Approximate values from a learned model for known or invented materials (not calculations):

ML-HSE06 gives Cd(C2H6OS)2(SCN)2 [P-1] an optical permittivity ε$_{opt}$ of 2.82. ML-r2SCAN+rVV10 predicts that C$_8$H$_4$N$_2$O$_2$ [P2$_1$/c] (remark: without LO-TO splitting) has a top zone-centre optical mode of 3268 cm-1.